ML-r2SCAN+rVV10 with HSE06 band edges predicts that Pnma SnS(100) on Pnma LaGaO3(001) has an E_c(SnS) - E_c(LaGaO3) of -1.2 eV.

ML-r2SCAN+rVV10 with HSE06 band edges gives an ε-GaSe(0001)/GeS(001) heterostructure an E_c(GaSe) - E_c(GeS) of -0.3 eV.

ML-r2SCAN+rVV10 with HSE06 band edges gives a RbLuS2(10-14)/AgGaS2(101) heterostructure an E_c(RbLuS2) - E_c(AgGaS2) of 0.9 eV.

ML-r2SCAN+rVV10 with HSE06 band edges predicts that Cmcm Ta3N5(110) on P-3m1 La2O2S(01-11) has an E_c(Ta3N5) - E_c(La2O2S) of -1.1 eV.

ML-r2SCAN+rVV10 with HSE06 band edges predicts that Fddd SrN6(113) on Cmce Ba5Sb4(100) has an E_c(SrN6) - E_c(Ba5Sb4) of 1.3 eV.

ML-r2SCAN+rVV10 with HSE06 band edges gives a PrN(100)/Ge(110) heterostructure, coincidence cell 2 (remark: 4f levels left out) an E_c(PrN) - E_c(Ge) of -0.9 eV.

ML-r2SCAN+rVV10 with HSE06 band edges gives a trigonal La2O3(0001)/SrZnO2(001) heterostructure an E_c(La2O3) - E_c(SrZnO2) of 1.2 eV.

ML-r2SCAN+rVV10 with HSE06 band edges gives a BaB2O4(11-20)/MgI2(0001) heterostructure an E_c(BaB2O4) - E_c(MgI2) of 2.5 eV.